Approximate values from a learned model for real and hypothetical materials

* Hf/Ge(001) Schottky junction: ML-r²SCAN with HSE06 band edges (remark: this method failed a lab check) n-type Schottky barrier height 0.40 eV
* MgIr2 on InP(001): ML-r²SCAN with HSE06 band edges (remark: this method failed a lab check) n-type Schottky barrier height 0.26 eV
* YB12 on AlP(001): ML-r²SCAN with HSE06 band edges (remark: this method failed a lab check) n-type Schottky barrier height 0.47 eV
* La₂Ni₃/In₂AsP(001) Schottky junction: ML-r²SCAN with HSE06 band edges (remark: this method failed a lab check) n-type Schottky barrier height -0.35 eV